Surrogate-model predictions

Compound	Space group	Case	Theory	Remark	Result
bixbyite In2O3	-	N on O's site next to Te on O's site	ML-HSE06	-	binding energy (positive if they attract) (N_O(+2) + Te_O(+2) → N_O–Te_O(+4)) 0.53 eV
cuprite Cu2O	-	interstitial Mo atom [0]	ML-estimated HSE06	-	hopping barrier for long-range diffusion 0.9 eV
bulk hexagonal BN	-	C_N-Mo_B pair	ML-estimated HSE06	shallow levels aren't counted	energy of the 0/-1 transition above the valence band top 4.81 eV
3C-SiC	-	1NN complex of Ge occupying one Si site with a single P atom replacing Si	ML-predicted HSE06	-	binding energy with the Fermi level at the conduction band's bottom -0.01 eV
beta-Ga2O3	C2/m	Na at a Ga site next to Re on the Ga site	ML-predicted HSE06	-	binding energy of the pair in charge state +2 2.37 eV
quartz (SiO2)	P3221	Ag in place of one Si atom paired with P in place of one Si atom	ML-HSE06	-	binding energy for all-neutral constituents 6.36 eV
AlN	P63mc	diffusing O interstitials in the +2 charge state, wurtzite	estimated HSE06	-	kinetic barrier to long-range diffusion 2.39 eV
wurtzite ZnO	-	extra Li atom between lattice sites and interstitial Ni on neighbouring sites	surrogate HSE06	-	reaction energy gain for Li_i(+1) + Ni_i(+1) → Li_i–Ni_i(+2) -0.41 eV
monoclinic HfO2	-	complex of an Al_Hf substitution and interstitial nickel	ML-estimated HSE06	shallow levels aren't counted	transition level below conduction band (+1/0) 3.13 eV
hexagonal La2O3	-	nearest-neighbour configuration of C on the La sublattice and Ag on the La sublattice	ML-HSE06	shallow levels aren't counted	-5/-7 thermodynamic level below the CBM 0.64 eV
2H-MoS2	P63/mmc	B on Mo's site next to Zn on Mo's site	ML-HSE06	-	binding energy of the pair in charge state -1 0.81 eV
cubic Sc2O3	Ia-3	extra H atom between lattice sites adjacent to one Cl atom in place of a host O atom	ML-HSE06	shallow levels aren't counted	ε(+2/0) referenced to the valence band edge 3.55 eV
zinc-blende InP	F-43m	Nb on In's site next to Si on In's site	ML-predicted HSE06	-	binding energy of the +3 complex -0.55 eV
wurtzite GaN	-	vacancy of N next to a vacancy of N	ML-predicted HSE06	shallow levels aren't counted	ε(+1/0) − E_V 2.48 eV
CoSi2	Fm-3m	Ba migration by the vacancy mechanism, fluorite-type, on Co's site, paired with a vacancy of Co	estimated r2SCAN	-	migration barrier 3.23 eV
diamond	-	S substituting for C immediately neighbouring a single Cu interstitial	surrogate HSE06	-	complex binding energy for total charge +1 2.28 eV
sphalerite (ZnS)	-	Ge at a site normally held by Zn directly beside a vacant S site	ML-estimated HSE06	shallow levels aren't counted	thermodynamic charge transition level (+4/+2) from the valence band 0.19 eV
CaF2	Fm-3m	Si in interstitial configuration carrying total charge 0, fluorite-type	ML-HSE06	-	diffusion barrier 0.81 eV
zinc-blende AlAs	-	Ta at an Al site beside substitutional N on the As sublattice	ML-HSE06	shallow levels aren't counted	+1/0 transition level relative to the CBM (downward) 0.99 eV
zinc-blende GaAs	F-43m	In_Ga-Si_As pair	estimated HSE06	-	reaction energy gain for In_Ga(0) + Si_As(-1) → In_Ga–Si_As(-1) -0.04 eV
NiSi2	-	F atom at an interstitial site, fluorite-type	ML-estimated r2SCAN	-	rate-limiting migration barrier 0.71 eV
anatase TiO2	-	vacancy on the oxygen site beside substitutional sodium on the titanium sublattice	ML-estimated HSE06	shallow levels aren't counted	depth of the +1/-1 level below the CBM 2.36 eV
Si2N2O	Cmc21	I_N bound to a nearest-neighbour N vacancy in the +1 charge state, orthorhombic	ML-predicted r2SCAN	-	activation energy for migration 4.49 eV
alpha-Al2O3	-	Re substituting for Al and substitutional Se on the O site side by side	ML-HSE06	shallow levels aren't counted	position of the +1/0 level above the VBM 4.64 eV